NaMgAlAs2 (P2/m) by ML-hybrid DFT (HSE06) -> predicted band gap 1.8 eV
K3Tl3As3O6F10 (Ama2) by ML-hybrid DFT (HSE06) -> predicted band gap 3.4 eV